Within ML-r2SCAN meta-GGA, Cr3Mn3C in Fd-3m is found to have a Pugh's ductility index (B/G) of 1.026.
Within ML-r2SCAN meta-GGA, tetragonal Mg2TiNiPd2Al3 in #87 is found to have a Pugh's ductility index (B/G) of 2.63.
tetragonal Ca3La2Al6Zn3In in #115 was studied in ML-r2SCAN meta-GGA, where its Pugh's ductility index (B/G) equals 1.49.
orthorhombic Hf2Ni2Cu2YB in #38 was studied in ML-r2SCAN meta-GGA, where its Pugh's ductility index (B/G) equals 2.72.
Within ML-r2SCAN meta-GGA, tetragonal Y2MgPt2 in #127 is found to have a Pugh's ductility index (B/G) of 3.23.
orthorhombic Na2SiS3 in #43 was studied in ML-r2SCAN meta-GGA, where its Pugh's ductility index (B/G) equals 2.23.
Within ML-r2SCAN meta-GGA, BaRu3Ga2 in P-3m1 is found to have a Pugh's ductility index (B/G) of 2.38.
hexagonal ScPd9Bi2 in #191 was studied in ML-r2SCAN meta-GGA, where its Pugh's ductility index (B/G) equals 3.29.
Within ML-r2SCAN meta-GGA, tetragonal Sc2MnZnC in #123 is found to have a Pugh's ductility index (B/G) of 1.33.
Within ML-r2SCAN meta-GGA, CaLaCu3Ge4Pt3 in P-3m1 is found to have a Pugh's ductility index (B/G) of 2.96.
Within ML-r2SCAN meta-GGA, YCr4Si2 in Cmmm is found to have a Pugh's ductility index (B/G) of 1.260.
Within ML-r2SCAN meta-GGA, trigonal Rb2Si4Ag5Au7 in #156 is found to have a Pugh's ductility index (B/G) of 2.92.
Within ML-r2SCAN meta-GGA, Sc3MnRh4 in P4/mmm is found to have a Pugh's ductility index (B/G) of 2.21.
Within ML-r2SCAN meta-GGA, orthorhombic CuMoSc in #74 is found to have a Pugh's ductility index (B/G) of 2.45.
orthorhombic Ba3Mg3Zn2 in #63 was studied in ML-r2SCAN meta-GGA, where its Pugh's ductility index (B/G) equals 2.34.
orthorhombic Tb2Dy2Ti3Ga3Co3 in #65 was studied in ML-r2SCAN meta-GGA, where its Pugh's ductility index (B/G) equals 1.96.